Properties predicted by machine learning for possibly hypothetical materials.

SrPaCl₆ in R3̄; ML-r2SCAN+SOC; spin splitting of the conduction band 0.0 meV
C4H3NaN2O2S in P2/c; ML-r2SCAN+SOC; spin splitting of the conduction band 0.0 meV
Sr2MgGeTe in P63/mmc; ML-r2SCAN+SOC; spin splitting of the conduction band 0.0 meV
Ba3In2Se6 in C2/c; ML-r2SCAN+SOC; spin splitting of the conduction band 0.0 meV
Si₁₂H₁₀O₁₂Pb₃ in C2/c; ML-r2SCAN+SOC; spin splitting of the conduction band 0.0 meV
Zr₃Ga₂₀Pb₂O₄₀ in P1; ML-r2SCAN+SOC; spin splitting of the conduction band 0.0 meV
K₂SnGeB₃AsO₁₂ in P1̄; ML-r2SCAN+SOC; spin splitting of the conduction band 0.0 meV
Na₃Mg₄Ga₃SnP₈ in Fmmm; ML-r2SCAN+SOC; spin splitting of the conduction band 0.0 meV
GaPbF₅ in C2; ML-r2SCAN+SOC; spin splitting of the conduction band 81.7 meV
SrCa(OH)₂Br₂ in P3m1; ML-r2SCAN+SOC; spin splitting of the conduction band 0.0 meV
SrInSe₂ in P1; ML-r2SCAN+SOC; spin splitting of the conduction band 1.4 meV
BaInAlF6 in P3m1; ML-r2SCAN+SOC; spin splitting of the conduction band 0.1 meV
C₂H₈NO₅As in P2₁/c; ML-r2SCAN+SOC; spin splitting of the conduction band 0.0 meV
C9H11ClN2O5 in P21; ML-r2SCAN+SOC; spin splitting of the conduction band 0.0 meV
Cs2Si3HgTe8 in Cm; ML-r2SCAN+SOC; spin splitting of the conduction band 13.3 meV
Na2AgPaTe4 in P2/m; ML-r2SCAN+SOC; spin splitting of the conduction band 0.0 meV
CdC₂S₂O₆F₆ in R3̄; ML-r2SCAN+SOC; spin splitting of the conduction band 0.0 meV
KTlRe₂O₈ in P1̄; ML-r2SCAN+SOC; spin splitting of the conduction band 0.0 meV
Al₂SbP₅O₅ in C222₁; ML-r2SCAN+SOC; spin splitting of the conduction band 0.2 meV
KPaP₂ in P2₁2₁2₁; ML-r2SCAN+SOC; spin splitting of the conduction band 38.0 meV
B6UO12 in R-3; ML-r2SCAN+SOC; spin splitting of the conduction band 0.0 meV
BaSr₇In₁₆Ag₁₆S₄₀ in Cm; ML-r2SCAN+SOC; spin splitting of the conduction band 0.0 meV
Ba₂CaTeO₆ in C2/m; ML-r2SCAN+SOC; spin splitting of the conduction band 0.0 meV
AlPSe₄ in P222; ML-r2SCAN+SOC; spin splitting of the conduction band 0.1 meV
ZnRbYF₆ in P312; ML-r2SCAN+SOC; spin splitting of the conduction band 0.0 meV
Ta₂V₃B₃O₁₇ in P1̄; ML-r2SCAN+SOC; spin splitting of the conduction band 0.0 meV
SrGe₇P₁₀ in P1; ML-r2SCAN+SOC; spin splitting of the conduction band 0.7 meV
BaCa₃ZnAs₄ in P2₁/c; ML-r2SCAN+SOC; spin splitting of the conduction band 0.0 meV
AgGaCl₄ in Pna2₁; ML-r2SCAN+SOC; spin splitting of the conduction band 0.0 meV
Pr₄GdLu₃Se₁₂ in P1̄; ML-r2SCAN+SOC; spin splitting of the conduction band 0.0 meV
LiHgVO₄ in P4̄2₁m; ML-r2SCAN+SOC; spin splitting of the conduction band 0.0 meV
K₄OICl in Pm; ML-r2SCAN+SOC; spin splitting of the conduction band 0.1 meV